Machine-learning estimates, not calculations

Crystal & Functional & Remark & Ideal work of separation [J/m^2] \\
\hline
SrAg$_5$(10$\bar{1}$0) with a HfSiS(001) overlayer & ML-predicted r2SCAN+rVV10 & - & 1.11 \\
BaMoO$_3$(111) with a Ti$_3$Al(0001) overlayer & ML-predicted r2SCAN+rVV10 & - & 3.22 \\
bcc W(110) with a LiZn(100) overlayer & ML-predicted r2SCAN+rVV10 & - & 2.98 \\
CuS(0001) with a GdSb(100) overlayer & ML-predicted r2SCAN+rVV10 & - & 1.73 \\
I41/a CaWO4(112) on P3221 SiO2(01-11) & ML-predicted r2SCAN+rVV10 & - & 1.33 \\
BaTe(100) with an YP(100) overlayer & ML-predicted r2SCAN+rVV10 & this method failed a lab check: work of separation & 0.49 \\
AlF$_3$(0001) with a LaMg(111) overlayer & ML-predicted r2SCAN+rVV10 & this method failed a lab check: work of separation & 1.63 \\
P63/mcm Nb5N6(10-10) on P-6m2 MoP(10-10) & ML-predicted r2SCAN+rVV10 & - & 3.12 \\
Ag(111) with a Nb$_3$Pt(111) overlayer & ML-predicted r2SCAN+rVV10 & - & 2.79 \\
Cu$_3$Sn(100) with a Mg(10$\bar{1}$0) overlayer & ML-predicted r2SCAN+rVV10 & - & 1.76 \\
YbSi$_2$(11$\bar{2}$0) with a Zr$_5$Te$_6$(11$\bar{2}$0) overlayer & ML-predicted r2SCAN+rVV10 & - & 1.41 \\
Pnma MoO3(100) on C2/m AlNbO4(20-1) & ML-predicted r2SCAN+rVV10 & - & 0.33 \\
P-31m Ta2N(10-10) on Fd-3m C(100) & ML-predicted r2SCAN+rVV10 & this method failed a lab check: work of separation & 4.11 \\
AlInP$_2$(112) [zincblende (110)] with a NaBr(110) overlayer & ML-predicted r2SCAN+rVV10 & - & 0.74 \\
Pnma Ru2Si(010) on Fm-3m SrO(100) & ML-predicted r2SCAN+rVV10 & this method failed a lab check: work of separation & 0.95 \\
YSF(0001) with a TaAs(103) overlayer & ML-predicted r2SCAN+rVV10 & this method failed a lab check: work of separation & 0.6 \\
Cmc21 K2S3(100) on I4/mmm KAgO(110) & ML-predicted r2SCAN+rVV10 & - & 0.26 \\
Rh(111)/C54-type TiSi$_2$(010) & ML-predicted r2SCAN+rVV10 & this method has passed no lab check, and failed one on pairs that react & 4.66 \\
Gd$_3$NbO$_7$(100) with a ZrS(001) overlayer & ML-predicted r2SCAN+rVV10 & this method failed a lab check: work of separation & 0.9 \\
Ca$_2$PI(0001) with a PbS(111) overlayer & ML-predicted r2SCAN+rVV10 & - & 0.35 \\
Pm-3m LaMg(100) on Pm-3m HfRu(100) & ML-predicted r2SCAN+rVV10 & - & 3.75 \\
PrBr$_3$(10$\bar{1}$0) with a MoP(10$\bar{1}$0) overlayer & ML-predicted r2SCAN+rVV10 & this method failed a lab check: work of separation & 0.24 \\
Na$_3$OCl(110) with a RbLaO$_2$(10$\bar{1}$4) overlayer & ML-predicted r2SCAN+rVV10 & - & 0.76 \\
LiGa(111) with a Ni$_2$In$_3$(01$\bar{1}$1) overlayer & ML-predicted r2SCAN+rVV10 & - & 1.41 \\